ML-r2SCAN+rVV10 gives Si56H32N12 glass (mass density 1.890 g cm⁻³) (remark: a learned potential made the glass) a Young's modulus of 62 GPa.